Estimates, from a fitted model

# ML-estimated E_g [eV]; ML-estimated formation enthalpy per atom [eV/atom]; ML-estimated melting temperature [K]; ML-estimated bulk modulus [GPa]; ML-estimated Debye temperature [kelvin]
Mg0.12Zn0.88Te: 2.39 -0.65 1392 49 218
Cr2.7Er0.3Se4: 0.89 -0.81 1442 70 266
Pr4Sr2Si4H10O21: 6.01 -2.65 1242 80 430
Ga0.04Ge0.96: 0.62 0.01 866 69 339
Ga6Sr3Na2S13: 3.53 -1.40 1300 40 277
NiMnDy2O6 double perovskite: 1.62 -2.86 1905 190 441
BiTl4Te3: 0.16 -0.29 828 28 118
La4CdSb2O10: 3.27 -2.83 1638 90 309
Mn0.12Zn0.88S: 3.45 -1.03 1638 75 324
In1.88Al0.12Te: 0.41 -0.28 698 32 153
CsSnSe6: 1.64 -0.50 762 15 148
Bi2Cd4Br3: 1.50 -0.53 635 26 124
Ca2FeTa0.75P0.25O6: 2.22 -2.94 1955 170 531
ZrLaKO4: 5.21 -3.41 2152 100 422
GaAs0.25Sb0.75: 0.66 -0.25 1048 60 284
Nd3Zn2CsO7: 4.19 -2.90 1792 100 352